These calculated values have been blurred a little, so none is exact

HfZrO4 (space group Pc), substitutional Al on the Hf sublattice next to a Ta atom occupying a Hf site, an ordered alloy; approximate HSE06; ε(0/-1) measured down from the conduction band edge 0.1 eV